Surrogate-model predictions

ML-r2SCAN+rVV10 run on Cu3TaS4(100)/tetragonal HfO2(001) interface finished: W_sep = 0.7 J m⁻²
ML-r2SCAN+rVV10 run on V5Si3(100)/orthorhombic BaTiO3(100) interface (remark: this method failed a lab check: work of separation) finished: W_sep = 3.2 J m⁻²
ML-r2SCAN+rVV10 run on Tl(0001)/HoTl(111) interface finished: W_sep = 1.4 J m⁻²
ML-r2SCAN+rVV10 run on TiN(100)/Ca4Sb2O(001) interface (remark: this method failed a lab check: work of separation) finished: W_sep = 0.7 J m⁻²
ML-r2SCAN+rVV10 run on interface between Mo(110) and Ta-terminated TaN(10−12) (tungsten carbide type) (remark: this method has passed no lab check, and failed one on pairs that react) finished: W_sep = 4.6 J m⁻²
ML-r2SCAN+rVV10 run on PdF4(010)/SrTiO3(100) interface finished: W_sep = 1.9 J m⁻²
ML-r2SCAN+rVV10 run on I4/mcm TiSb2(112) on Pm-3m SrTl(111) finished: W_sep = 1.5 J m⁻²
ML-r2SCAN+rVV10 run on Pnma TlF3(010) on Fm-3m KBr(100) finished: W_sep = 0.5 J m⁻²
ML-r2SCAN+rVV10 run on interface between TiAl(101) and anti-CdI2-structured Nb2C(0001) (remark: this method has passed no lab check, and failed one on pairs that react) finished: W_sep = 4.3 J m⁻²
ML-r2SCAN+rVV10 run on KI(110)/Bi2MgO6(110) interface finished: W_sep = 0.8 J m⁻²
ML-r2SCAN+rVV10 run on Co2MnGa(100)/LaAsTe(101) interface (remark: this method failed a lab check: work of separation) finished: W_sep = 1.8 J m⁻²
ML-r2SCAN+rVV10 run on Tl(10-11)/PtS(100) interface (remark: this method failed a lab check: work of separation) finished: W_sep = 1.8 J m⁻²
ML-r2SCAN+rVV10 run on P213 PtAl(110) on Pbcn V2C(010) finished: W_sep = 3.7 J m⁻²
ML-r2SCAN+rVV10 run on BiCuS2(001)/YCuO2(11-22) interface finished: W_sep = 0.9 J m⁻²
ML-r2SCAN+rVV10 run on CaTe(100)/CaAl4O7(100) interface finished: W_sep = 0.7 J m⁻²
ML-r2SCAN+rVV10 run on Pm-3m NdHg(100) on I41/amd BaCu2O2(001) (remark: this method failed a lab check: work of separation) finished: W_sep = 2.8 J m⁻²
ML-r2SCAN+rVV10 run on Pm-3m TmIn3(100) on Pnma IrSi(011) finished: W_sep = 2.6 J m⁻²
ML-r2SCAN+rVV10 run on B13C2(0001)/TaSi2(0001) interface finished: W_sep = 3.6 J m⁻²
ML-r2SCAN+rVV10 run on Pnma Pt2Ge3(100) on P63/mmc Ti2AlN(10-10) finished: W_sep = 2.3 J m⁻²
ML-r2SCAN+rVV10 run on P63/mcm Nb5N6(10-10) on Pm-3n Nb3Te(100) finished: W_sep = 4.2 J m⁻²
ML-r2SCAN+rVV10 run on Li(100)/Na(110) interface finished: W_sep = 0.7 J m⁻²
ML-r2SCAN+rVV10 run on PrCd(111)/ScCl3(0001) interface (remark: this method failed a lab check: work of separation) finished: W_sep = 0.5 J m⁻²
ML-r2SCAN+rVV10 run on Au(110)/Ni(110) interface finished: W_sep = 3.1 J m⁻²
ML-r2SCAN+rVV10 run on AlB2(0001)/cubic ZnS(111)A interface (remark: this method failed a lab check: work of separation) finished: W_sep = 1 J m⁻²
ML-r2SCAN+rVV10 run on LaCu2(10-11)/CaZn2As2(0001) interface (remark: this method failed a lab check: work of separation) finished: W_sep = 1.7 J m⁻²
ML-r2SCAN+rVV10 run on interface between Ir(111) and TiAl-terminated antiperovskite-structured Ti3AlC(111) (remark: this method has passed no lab check, and failed one on pairs that react) finished: W_sep = 5.9 J m⁻²
ML-r2SCAN+rVV10 run on NdZn(111)/InGaSb2(001) [zincblende (100)] interface (remark: this method failed a lab check: work of separation) finished: W_sep = 2.1 J m⁻²
ML-r2SCAN+rVV10 run on P4/mmm PdHg(110) on P63/mmc GaSe(0001) (remark: this method failed a lab check: work of separation) finished: W_sep = 0.4 J m⁻²
ML-r2SCAN+rVV10 run on IrGe(001)/Ni3C(11-23) interface finished: W_sep = 3.3 J m⁻²
ML-r2SCAN+rVV10 run on AlB2(0001)/Ti5Si3(10-10) interface finished: W_sep = 4.8 J m⁻²
ML-r2SCAN+rVV10 run on BaTe3(001)/SiS2(010) interface finished: W_sep = 0.2 J m⁻²
ML-r2SCAN+rVV10 run on YCu5(0001)/BiI3(0001) interface (remark: this method failed a lab check: work of separation) finished: W_sep = 0.9 J m⁻²